Estimated by a model fitted to DFT

When TiAl(101) on Pb-ended PbTiO3(100) (tetragonal perovskite structure) is calculated with surrogate r²SCAN+rVV10 (remark: this method failed a lab check: a work of adhesion's change between two substrates), the W_sep is 1.1 J/m^2.
We ran surrogate r²SCAN+rVV10 on Pm-3m YPd3(111) on C2/m As2Te3(100) (remark: this method failed a lab check: work of separation) and found that its W_sep is 1.5 J/m^2.
When a PdCoO2(0001) (R-3m)/B(11-20) (R-3m) junction is calculated with surrogate r²SCAN+rVV10 (remark: this method failed a lab check: work of separation), the W_sep is 4.71 J/m^2.
We ran surrogate r²SCAN+rVV10 on a TiS2(0001) (P-3m1)/Ba3As2O8(0001) (R-3m) junction and found that its W_sep is 0.32 J/m^2.